Surrogate-model predictions

Q: What does ML-predicted r2SCAN+rVV10 give for zinc(0001) deposited on Sn-terminated 211 MAX-type titanium tin carbide (0001) (remark: this method has passed no lab check, and failed one on pairs that react)?
A: The ideal work of separation (W_sep) is 1.13 J/m².

Task: estimate the ML-predicted r2SCAN+rVV10 result for cubic FeCo(110) deposited on cubic iron(111).
Answer: separation work 4.38 J/m²

Task: estimate the ML-predicted r2SCAN+rVV10 result for P-4m2 CdZnTe2(001) [zincblende (100)] on F-43m CdTe(110).
Answer: separation work 0.37 J/m²

Task: estimate the ML-predicted r2SCAN+rVV10 result for rhombohedral PdCoO2(0001) deposited on A15 Nb3Te(111).
Answer: separation work 4.78 J/m²

Q: What does ML-predicted r2SCAN+rVV10 give for anti-ThCr2Si2-type La2BiO2(101) deposited on cubic zinc sulfide (110) (remark: this method failed a lab check: work of separation)?
A: The separation work is 0.72 J/m².

Task: estimate the ML-predicted r2SCAN+rVV10 result for titanium nitride (001) deposited on Hf-terminated orthorhombic perovskite-type strontium hafnate (010) (remark: this method failed a lab check: a work of adhesion's change between two substrates).
Answer: ideal work of separation (W_sep) 2.43 J/m²

Q: What does ML-predicted r2SCAN+rVV10 give for orthorhombic LiC(101) deposited on fluorite calcium fluoride (111)?
A: The separation work is 0.42 J/m².

Task: estimate the ML-predicted r2SCAN+rVV10 result for sodium(110) deposited on anti-anatase-type dimolybdenum nitride (001) (remark: this method has passed no lab check, and failed one on pairs that react).
Answer: ideal work of separation (W_sep) 1.16 J/m²